Estimates for ideal, clean interfaces

ML-predicted r2SCAN+rVV10 run on LaOF(101) [P4/nmm]/K₂PtCl₄(100) [P4/mmm] interface finished: work of separation = 0.3 J/m²